Learned estimates of DFT results for known or invented materials.

ML-r2SCAN meta-GGA run on Cr/BP(001) Schottky contact finished: interface energy = 1.9 J/m²
ML-r2SCAN meta-GGA run on PtZn5 in P-3m1 finished: shear modulus = 46 GPa
ML-r2SCAN+rVV10 run on YSc4N5 in C2/m, temperature: 300 K finished: isotopically pure lattice thermal conductivity = 14 W/(m K)
ML-HSE06+SOC run on InAlP (75% In)/InAs0.6875P0.0625Sb0.25 heterojunction, strained to GaAs (001) (remark: this method failed a lab check) finished: electron barrier from the first layer into the second = -0.7 eV